Surrogate-model predictions

ML-r2SCAN+rVV10 run on Ta(100) [Im-3m] on top of Y2BiO2(103) [I4/mmm] finished: separation work = 2.38 J m⁻²
ML-r2SCAN+rVV10 run on RbTmO2(10-14) [R-3m] on top of BiI3(01-12) [R-3] finished: separation work = 0.5 J m⁻²
ML-r2SCAN+rVV10 run on CoPt(101) [P4/mmm] on top of CdSe(10-10) [P63mc] (remark: this method failed a lab check: work of separation) finished: separation work = 1.24 J m⁻²
ML-r2SCAN+rVV10 run on Cu(110) [Fm-3m] on top of TiAl3(101) [I4/mmm] finished: separation work = 3.68 J m⁻²
ML-r2SCAN+rVV10 run on YAg(111) [Pm-3m] on top of Bi2Te3(0001) [R-3m] (remark: this method failed a lab check: work of separation) finished: separation work = 2.31 J m⁻²
ML-r2SCAN+rVV10 run on NbO(100) [Pm-3m] on top of Pb(111) [Fm-3m] finished: separation work = 2.1 J m⁻²
ML-r2SCAN+rVV10 run on TaBO4(110) [I41/amd] on top of ZrO2(110) [P21/c] finished: separation work = 1.5 J m⁻²
ML-r2SCAN+rVV10 run on CuAl(001) [C2/m] on top of SmSF(001) [P4/nmm] (remark: this method failed a lab check: work of separation) finished: separation work = 1.32 J m⁻²
ML-r2SCAN+rVV10 run on ZnSiN2(100) [Pna21] on top of CsCuO(010) [Cmcm] finished: separation work = 0.8 J m⁻²
ML-r2SCAN+rVV10 run on LaPb3(100) [Pm-3m] on top of FeSi(100) [P213] (remark: this method failed a lab check: work of separation) finished: separation work = 2.3 J m⁻²
ML-r2SCAN+rVV10 run on RuAl(110) [Pm-3m] on top of BaH2(001) [Pnma] (remark: this method failed a lab check: work of separation) finished: separation work = 1.37 J m⁻²
ML-r2SCAN+rVV10 run on Fm-3m Cu(111) on Pa-3 ZnSe2(100) (remark: this method failed a lab check: work of separation) finished: separation work = 1.62 J m⁻²
ML-r2SCAN+rVV10 run on Mo2N(100) [I41/amd] on top of Zr2InN(0001) [P63/mmc] finished: separation work = 4.66 J m⁻²
ML-r2SCAN+rVV10 run on ZrSiS(001) [P4/nmm] on top of Mo2B(001) [I4/mcm] finished: separation work = 2.88 J m⁻²
ML-r2SCAN+rVV10 run on Rh2P(111) [Fm-3m] on top of Ti3Al(0001) [P63/mmc] finished: separation work = 3.96 J m⁻²
ML-r2SCAN+rVV10 run on NdHg(111) [Pm-3m] on top of La4Ti3O12(01-12) [R-3] (remark: this method failed a lab check: work of separation) finished: separation work = 1.85 J m⁻²
ML-r2SCAN+rVV10 run on YSi2(11-20) [P6/mmm] on top of Re(0001) [P63/mmc] finished: separation work = 3.45 J m⁻²
ML-r2SCAN+rVV10 run on TbAs(100) [Fm-3m] on top of ScRh3(100) [Pm-3m] finished: separation work = 3.04 J m⁻²
ML-r2SCAN+rVV10 run on Fm-3m Th(111) on Fm-3m Co2MnSi(111) finished: separation work = 3.98 J m⁻²
ML-r2SCAN+rVV10 run on WTe2(001) [Pmn21] on top of YVO4(110) [I41/amd] (remark: this method failed a lab check: work of separation) finished: separation work = 0.32 J m⁻²
ML-r2SCAN+rVV10 run on TaC(100) [Fm-3m] on top of TiSe(10-10) [P63/mmc] finished: separation work = 0.81 J m⁻²
ML-r2SCAN+rVV10 run on P-3m1 PtTe2(0001) on Pmn21 WTe2(001) finished: separation work = 0.32 J m⁻²
ML-r2SCAN+rVV10 run on Mo5Ge3(110) [I4/mcm] on top of Li(110) [Im-3m] finished: separation work = 2.26 J m⁻²
ML-r2SCAN+rVV10 run on MoB(001) [I41/amd] on top of Sb2Te(0001) [P-3m1] finished: separation work = 1.26 J m⁻²